Surrogate-model predictions

Sn on Hf's site next to interstitial C in monoclinic HfO2 in P21/c was studied in surrogate hybrid DFT (HSE06), where its pairing energy for Sn_Hf⁰ + C_i⁺ → (Sn_Hf-C_i)⁺ (> 0 is attractive) equals 0.34 eV. Within surrogate hybrid DFT (HSE06), interstitial Co next to interstitial Fe in diamond cubic Si in Fd-3m is found to have a pairing energy for Co_i⁰ + Fe_i⁰ → (Co_i-Fe_i)⁰ (> 0 is attractive) of 0.34 eV.